Rough figures, taken from calculations and perturbed at random.

Within approximate r2SCAN, the segregation energy (from the interior of Si) for B replacing Ge or Si at the interface between Si0.75Ge0.25 and the Si(110) substrate (1.19×10¹⁴ per cm²) (remark: the alloy is an ordered stand-in) comes to -0.19 eV.
The electron barrier that approximate r2SCAN with HSE06 band edges assigns to ScGa in contact with ZnTe(001) (remark: this method failed its lab check) is about 1.2 eV.
Question: For Se in place of Ge or Si at the interface of Ge on Si(001) (1.69×10¹⁴ per cm²), what is the energy relative to the main interface site (in place of Si, in the third atomic layer of Si) in approximate HSE06? Answer: about 0.00 eV.
For a system consisting of a complex of aluminum replacing zirconium and carbon replacing oxygen in monoclinic O2Zr (P21/c, #14) (remark: the host may rearrange around Al_Zr–C_O(+5); Al_Zr–C_O(+5) may not be converged), the approximate HSE06 metastable transition level below conduction band (+5/+4) is 2.25 eV.
